Estimates, from a fitted model

# ML-estimated band gap [electronvolts]; ML-estimated thermal conductivity [W/(m K)]
Ca2As2S5 2.24, 1.34
AgScSe2 1.35, 1.08
Mg0.85Zn0.15Cs2O8H4 4.24, 0.97
Zn2SiTe2Se2 2.08, 1.93
TiH0.1F1.9 2.66, 2.82
PrCd3TeF7 3.17, 1.04
Na2NdSmTi3O10 3.40, 1.56
Mo0.3Pb0.7S2 1.56, 1.18
TlAg2AsSe4 1.07, 0.336
KZn2B3O7 4.25, 3.13
Bi2S3Au2Ag2Cl8 1.85, 0.384
monoclinic NaBa0.16Sr1.84Ta3O10 (P21/m, No. 11) 3.85, 1.68
Cs2HgSi3Te8 1.43, 0.475
GeMo3WSe2S8 1.64, 12.6
Cu2.85Ag0.15SbS4 0.89, 2.29
tetragonal Tl1.75Na0.25HgSiSe4 (I-42m, No. 121) 1.66, 0.309
ordered CsSbTe1.5Se0.5 0.68, 0.421
CF6NPbCl3 4.22, 0.65
Cs2TaNb2S6 0.49, 1.15
Be3Tl4Bi2As8Se20 1.11, 0.476
InC5S4Br4 2.53, 1.53
Si2Sb2Te2O3 1.41, 1.98
orthorhombic Tl2Cu2SnO4 (Ibam, No. 72) 1.77, 1.41
Cs2ZnBr2F2 5.32, 0.63
Pb3MgTa2O9 3.68, 1.46
CdB2PtO6 2.98, 8.0
Ba1.9Ca0.1CdB6O12 (R-3) 4.76, 2.57
Na2WO3 1.55, 5.3
YBiIrClO4 1.60, 2.21
Sc3Co2Ge3O12 3.30, 4.15
Cs2.85Rb0.15As 0.93, 0.371
ordered Cs0.5Rb0.5PTe4 1.36, 0.56